Approximate values from a learned model:

crystal; symmetry; method; result
hexagonal NiInN3; P-62m, hexagonal; ML-DFT-r2SCAN; largest local moment 0.95 μB
Y2ZrNi4Si4; Pm; ML-DFT-r2SCAN; cohesive energy including spin-orbit coupling 5.42 eV atom⁻¹
Zn6Ti2SbSe3; C2/m; ML-r2SCAN+rVV10; interconnect figure of merit ρλ 46.7 ×10⁻¹⁶ Ω m²
PdMg3As3; Amm2; ML-DFT-r2SCAN; electronic density of states at the Fermi level N(E_F) 0.278 per eV per atom